Machine-learning estimates, not calculations

rutile (titania), F–Si defect pair (F_i–Si_O) by surrogate DFT-HSE06 => binding energy (positive if they attract) (Si_O(+6) + F_i(-1) → Si_O–F_i(+5)) 0.83 eV
wurtzite gallium(III) nitride (space group P6_3mc, no. 186), P–Ca defect pair (P_Ga–Ca_Ga) by ML-DFT-HSE06 => binding energy (positive if they attract) (Fermi level at mid-gap) 1.31 eV
monoclinic HZO (HfZrO4) (space group Pc, no. 7), Zr–S defect pair (Zr_Hf–S_O), ordered alloy structure by ML-estimated DFT-HSE06 => binding energy (positive if they attract) (S_O(+4) + Zr_Hf(0) → S_O–Zr_Hf(+4)) 0.23 eV
cubic boron arsenide, Sc–Ba defect pair (Sc_B–Ba_B) by estimated DFT-HSE06 => binding energy (positive if they attract) (Ba_B(-1) + Sc_B(0) → Ba_B–Sc_B(-1)) 0.29 eV
4H-silicon carbide, F–vacancy defect pair (F_i–v_C) by ML-estimated DFT-HSE06 => binding energy (positive if they attract) (v_C(+2) + F_i(+1) → v_C–F_i(+3)) 1.88 eV
β-Ga2O3 (space group C2/m), Zn on Ga's site next to interstitial Mn by ML-predicted DFT-HSE06 => binding energy (positive if they attract) (between neutral defects) 3.34 eV
HfO2 (space group Pca21), As on O's site next to F on O's site by ML-estimated DFT-HSE06 => binding energy (positive if they attract) (As_O(-1) + F_O(-1) → As_O–F_O(-2)) 0.59 eV
wurtzite aluminum nitride (space group P6_3mc, no. 186), Ta–Si defect pair (Ta_Al–Si_Al) by ML-estimated DFT-HSE06 => binding energy (positive if they attract) (Si_Al(+1) + Ta_Al(0) → Si_Al–Ta_Al(+1)) 0.21 eV
α-quartz silicon dioxide (space group P3_221, no. 154), Cr–Be defect pair (Cr_i–Be_Si) by ML-predicted DFT-HSE06 => binding energy (positive if they attract) (between neutral defects) 6.92 eV
monoclinic IGZO (InGaZnO4) (space group P2/m, no. 10), Ti–F defect pair (Ti_In–F_O), ordered alloy structure by estimated DFT-HSE06 => binding energy (positive if they attract) (Fermi level at mid-gap) -0.26 eV
diamond-cubic germanium, Mn–Al defect pair (Mn_i–Al_Ge) by ML-estimated DFT-HSE06 => binding energy (positive if they attract) (Fermi level at mid-gap) 0.78 eV
h-boron nitride, N–Lu defect pair (N_B–Lu_B) by surrogate DFT-HSE06 => binding energy (positive if they attract) (Lu_B(+1) + N_B(+1) → Lu_B–N_B(+2)) 1.32 eV
alpha-aluminum oxide, Y–Li defect pair (Y_Al–Li_Al) by ML-DFT-HSE06 => binding energy (positive if they attract) (Li_Al(+1) + Y_Al(0) → Li_Al–Y_Al(+1)) 0.77 eV
c-indium(III) oxide, Mn–Ga defect pair (Mn_i–Ga_In) by ML-estimated DFT-HSE06 => binding energy (positive if they attract) (Ga_In(0) + Mn_i(+2) → Ga_In–Mn_i(+2)) 0.49 eV
zincblende GeSi, Sb–Al defect pair (Sb_Si–Al_Ge), ordered alloy structure by surrogate DFT-HSE06 => binding energy (positive if they attract) (between neutral defects) 1.67 eV
HfSiO4 (space group I41/amd), Sb on Si's site next to Sc on Si's site by estimated DFT-HSE06 => binding energy (positive if they attract) (Fermi level at the conduction band's bottom) -0.76 eV